Learned estimates of DFT results for known or invented materials (not calculations)

With ML-r²SCAN, we obtain for C2CoY (space group Cc) a plasma frequency of 0.83 eV. Calculations on MnPdPt (space group Pmm2) with ML-r²SCAN yield a plasma frequency of 3.60 eV. Calculations on Cu7Pt5 (space group C222) with ML-r²SCAN yield a plasma frequency of 4.83 eV. Calculations on As2GePSc4 (space group P2/m) with ML-r²SCAN yield a plasma frequency of 3.32 eV. With ML-r²SCAN, we obtain for Hf4CuInN2 (space group I4/mmm) a plasma frequency of 3.27 eV. With ML-r²SCAN, we obtain for Ca2Ir2ZnSn3 (space group Cm) a plasma frequency of 4.10 eV. With ML-r2SCAN+rVV10, from the Fermi surface, we obtain for Se6Ta2W (space group C2/m) a ⟨ω_p⟩ of 1.80 eV. With ML-r²SCAN, we obtain for Al3Dy2Fe17Ti2 (space group C2) a plasma frequency of 2.71 eV. Calculations on Ag3KZn2 (space group C222_1) with ML-r²SCAN yield a plasma frequency of 4.22 eV. With ML-r2SCAN, from the Fermi surface, we obtain for dimanganese boride (space group I4/mcm) a ⟨ω_p⟩ of 3.02 eV. Calculations on Mn2N5Y3 (space group R-3) with ML-r²SCAN yield a plasma frequency of 1.29 eV. With ML-r²SCAN, we obtain for Mg10InAg8Ge (space group P4/mmm) a plasma frequency of 6.70 eV. Calculations on Mo12Os2Pd5RuSc6 (space group R-3m) with ML-r2SCAN+rVV10, from the Fermi surface yield a ⟨ω_p⟩ of 3.03 eV. Calculations on P2Pd2Po2Sr2Zr (space group P-4m2) with ML-r²SCAN yield a plasma frequency of 3.08 eV. With ML-r²SCAN, we obtain for Al3Au2Cu3Hf5Si2 (space group P4/mbm) a plasma frequency of 2.33 eV. With ML-r²SCAN, we obtain for Sc3Ti3GaRh18Au4 (space group R-3m) a plasma frequency of 3.39 eV.